Sr2PdO3 (Immm), (101) surface, from the bulk band edges | ML-r²SCAN | ionization potential: 2.26 eV
Fe5Cu2 (R-3m) | ML-r²SCAN | plasma frequency: 6.46 eV
Sc2Au (R-3) | ML-r²SCAN | predicted band gap: 0.00 eV
monolayer BiOI on Ni(110) | ML-r²SCAN+rVV10 with HSE06 band edges (remark: this method failed a lab check) | electron barrier: -0.58 eV
monolayer BiOI on VTe2 | ML-r²SCAN+rVV10 with HSE06 band edges (remark: this method failed a lab check) | electron barrier: 0.05 eV
NbFeSr$_3$O$_7$ (Cm, No. 8) | ML-HSE | predicted band gap: 2.65 eV
MgSnSb2 (I-42d), (110) surface | ML-r²SCAN+rVV10 | ionization potential: 5.06 eV
amorphous Ge28Sb21Se33Te18 | ML-r²SCAN+D3 (remark: a learned potential made the glass) | formation energy: -0.06 eV/atom